formula & symmetry & case & functional & remark & result \\
\hline
Ni1 Ru1 Sb6 & C2/m & (11$\bar{2}$) surface & ML-r2SCAN meta-GGA & - & surface energy 0.9 J/m² \\
Nb3 Te1 & Pm$\bar{3}$n & Nb–Te exchange defect, charge: 0 & ML-r2SCAN meta-GGA & - & energy to exchange two nearby atoms 2.2 eV \\
Ag2BaSnSe4(010)/TiO2(101) (P42/mnm) heterojunction & - & - & ML-r2SCAN+rVV10 with HSE06 band edges & - & valence offset (film less substrate) 2.6 eV \\
LaOs$_{2}$ deposited on germanium(111) & - & - & ML-r2SCAN with HSE06 band edges & this method failed a lab check & electron barrier 0.5 eV \\
rhombohedral copper aluminum oxide (01$\bar{1}$2) on top of rhombohedral RbErO$_{2}$(0001) & - & - & ML-r2SCAN+rVV10 & this method failed a lab check & work of separation 0.3 J/m² \\
As5 Ba5 Pb2 Ti3 & R$\bar{3}$m & - & ML-r2SCAN meta-GGA & - & formation energy -1.1 eV per atom \\
bcc lithium(100) on top of cubic dysprosium dihydride (111) & - & - & ML-r2SCAN+rVV10 & this method failed a lab check & work of separation 0.9 J/m² \\
silicon boron strontium oxide glass (B/(Si+B+Sr) = 0.34, Sr/(Si+B+Sr) = 0.11) & - & - & ML-r2SCAN+rVV10 & a learned potential made the glass & Young's modulus 49 GPa \\
Ge-Se-Te glass (33 at.% Se and 13 at.% Te, balance Ge) & - & - & ML-r2SCAN+rVV10 & a learned potential made the glass & Young's modulus 34 GPa \\
tetragonal copper dialuminide (101) on top of cubic barium zirconate (100) & - & - & ML-r2SCAN+rVV10 with HSE06 band edges & this method failed a lab check & electron barrier 0.8 eV \\
ordered Rb$_{1.5}$K$_{0.5}$Po & P$\bar{4}$m2 & - & ML-r2SCAN+rVV10 & - & hole mass 6 m_e \\
Fe3 Th7 & P6$_{3}$mc & neutral vacancy on the Fe sublattice, Fe-rich & ML-r2SCAN meta-GGA & - & formation energy 0.7 eV \\
H$_{6}$C$_{9}$BrNF$_{2}$ & P2$_{1}$ & - & ML-r2SCAN+rVV10 & - & formation energy -0.2 eV per atom \\
double perovskite LiLa$_{2}$SbO$_{6}$ & - & 300 K & ML-r2SCAN meta-GGA & - & isotopically pure lattice thermal conductivity 2.6 W/(m K) \\
Cu1 Ge2 Sr2 & Cmmm & - & ML-r2SCAN meta-GGA & - & formation energy -0.5 eV per atom \\
TiAlFe3Co11Ge & P-4m2 & (104) surface & ML-r2SCAN meta-GGA & - & surface energy 2.3 J/m² \\
B$_{0.273}$C$_{0.591}$N$_{0.136}$:H glass (12 at.% H, 2.899 g/cc) & - & - & ML-r2SCAN meta-GGA & a learned potential made the glass & static dielectric constant 11 \\
film of aluminum(111) on silica(0001) (quartz type) & - & - & ML-r2SCAN+rVV10 with HSE06 band edges & - & electron barrier 2.1 eV \\
Ge1 H16 I12 N1 P3 Ti3 & P3m1 & - & ML-HSE06 hybrid DFT & - & predicted band gap 1.7 eV \\
Ag1 Al1 Be2 Te4 & I$\bar{4}$ & temperature: 300 & ML-r2SCAN meta-GGA & - & mean lattice thermal conductivity with one isotope of each element at 300 K by the Boltzmann equation in r2SCAN 7 W/(m K) \\
Ga1 N3 Sr3 & Cmce & - & ML-r2SCAN+rVV10 & without LO-TO splitting & highest zone-center phonon 627 cm⁻¹ \\
Cl4 Fe1 Rb1 & Pnma & - & ML-HSE06 hybrid DFT & - & electronic permittivity 2.7 \\
N2 Zn1 Zr1 & I4$_{1}$/amd & H interstitial defect & ML-r2SCAN with HSE06 band edges & further charges may be stable & transition level above valence band (+1/0) 1.8 eV \\
trigonal silicon ditelluride (0001) on top of cubic carbon(110), lattice match 2 & - & - & ML-r2SCAN+rVV10 with HSE06 band edges & this method failed a lab check & electron barrier 3.7 eV \\
B3 H5 Li1 O4 & P2$_{1}$/c & (001) surface & ML-r2SCAN+rVV10 & - & ionization energy 6.8 eV \\
In0.5Al0.125Ga0.375As0.125Sb0.875/In0.875Al0.125As0.125Sb0.875 on In0.5Al0.125Ga0.375As0.125Sb0.875(001) & - & - & ML-HSE06 + SOC & this method failed a lab check & electron barrier from the first layer into the second 0.0 eV \\
C1 Ge6 N1 Pd6 & R3m & - & ML-r2SCAN meta-GGA & - & shear modulus 45 GPa \\
amorphous Sr56Al31B13 oxynitride with 31% N & - & - & ML-r2SCAN+rVV10 & a learned potential made the glass & formation energy -2.5 eV/atom \\
In1 Se1 & P6$_{3}$/mmc & vacancy on the In sublattice & ML-r2SCAN+rVV10 with HSE06 band edges & further charges may be stable & transition level above valence band (0/-1) 0.1 eV \\
Ga1 Se1 & P6$_{3}$/mmc & Se-site O, defect formation energy minimized over growth conditions & ML-r2SCAN+rVV10 with HSE06 band edges & further charges may be stable & formation energy with Fermi level in mid gap 0.9 eV \\
Pt9 Sc1 Th2 & P2$_{1}$ & - & ML-r2SCAN meta-GGA & - & shear modulus 64 GPa \\
amorphous SiO2/HfO2 with an oxide layer of Ti & - & - & ML-r2SCAN meta-GGA & a learned potential made the glass; this method failed a lab check; the HfO2 is largely crystalline & threshold shift -0.09 V \\